Surrogate-model predictions for possibly hypothetical materials (not first-principles results):

## amorphous Mo82Ti14N4
ML-r²SCAN results
remark: a learned potential made the glass; the modulus is about 15% above a fully relaxed glass's
Young's modulus of elasticity: 157 GPa

## amorphous Al0.91Sc0.09O1.5
ML-r²SCAN+rVV10 results
remark: a learned potential made the glass
Young's modulus of elasticity: 157 GPa

## amorphous Si0.67La0.28Al0.05OxNy (N/(N+O) = 0.6)
ML-r²SCAN+rVV10 results
remark: a learned potential made the glass
Young's modulus of elasticity: 128 GPa

## amorphous Sn59Mg21Ga15Ta5 oxide
ML-r²SCAN+rVV10 results
remark: a learned potential made the glass
Young's modulus of elasticity: 128 GPa

## amorphous B49W51
ML-r²SCAN results
remark: a learned potential made the glass; the modulus is about 15% above a fully relaxed glass's
Young's modulus of elasticity: 286 GPa

## amorphous Ga0.53In0.26W0.21O1.815
ML-r²SCAN+rVV10 results
remark: a learned potential made the glass
Young's modulus of elasticity: 81 GPa

## amorphous Hf53Al30Ti17 oxide
ML-r²SCAN+rVV10 results
remark: a learned potential made the glass
Young's modulus of elasticity: 149 GPa

## amorphous 46.1ZnO–21.2In2O3–32.7SnO2 (mol%)
ML-r²SCAN+rVV10 results
remark: a learned potential made the glass
Young's modulus of elasticity: 109 GPa